Within ML-r2SCAN+rVV10, TlSnCl3 [Cmcm] is found to have a conduction-band effective mass of 0.56 mₑ.